ML-r2SCAN gives orthorhombic B4 Mg2 N5 Se2 Ti8 V2 (Cmmm, orthorhombic) a shear modulus of 135 GPa.
ML-r2SCAN+rVV10 with HSE06 band edges predicts that silicon(110) with a zinc pyrovanadate (110) overlayer has a valence offset (film less substrate) of -2.63 eV.
ML-r2SCAN+rVV10 gives monoclinic As2 Ba3 S7 (C2/c, monoclinic) an estimated band gap of 2.28 eV.
ML-r2SCAN predicts that the interface between Hf3Be and a-HfSiO4 (remark: a learned potential made the glass) has a unrelaxed work of separation of 3.04 J/m².
ML-r2SCAN gives an amorphous SiO2–HfO2 dielectric stack incorporating a layer of Pb–Ta–O with cation fractions of 75% Pb and 25% Ta (remark: a learned potential made the glass; this method failed a lab check; the HfO2 is largely crystalline) a threshold shift of -0.729 V.
ML-r2SCAN+rVV10 gives the (110) surface of BaS (P213) a surface energy of 0.65 J/m2.
ML-r2SCAN+rVV10 with HSE06 band edges predicts that bismuth(0001) deposited on rutile-type zinc fluoride (110) has an electron barrier of 0.74 eV.
ML-r2SCAN gives KNaGd2N4H4 (Cm) an energy of formation of -0.80 eV/atom.
ML-r2SCAN+rVV10 gives rhombohedral As6 Mo1 P7 Zn7 (R3, rhombohedral) an energy of formation of -0.13 eV/atom.
ML-r2SCAN+rVV10 predicts that Tl2HfI6 (R-3) has a bulk modulus of 14.9 GPa.
ML-r2SCAN+rVV10 gives rhombohedral Bi2 Ca1 Te4 (R-3m, rhombohedral) a static permittivity of 36.3.
ML-RPBE gives orthorhombic Ca2 Pd2 Si2 Sr1 (001) (Immm, orthorhombic) an adsorption energy of H by RPBE of -0.28 eV.
ML-r2SCAN predicts that glassy Hf0.85Y0.15OxNy (N/(N+O) = 0.08) (remark: a learned potential made the glass) has a static dielectric constant of 20.1.
an ML model of a dielectric-dependent hybrid + spin-orbit coupling gives β-Al1.25Ga0.75O3/β-Al0.5Ga1.5O3 on β-Al1.25In0.5Ga0.25O3(−201) (remark: this method failed a lab check) a hole barrier from the first layer into the second of -0.25 eV.
ML-r2SCAN+rVV10 with HSE06 band edges predicts that lanthanum(001) deposited on orthorhombic perovskite-type lanthanum scandate (100) has an electron barrier of 1.26 eV.
ML-r2SCAN gives tetragonal Li1 Sr4 (I4/mmm, tetragonal) a phonon-limited resistivity at 300 K of 21.9 μΩ cm.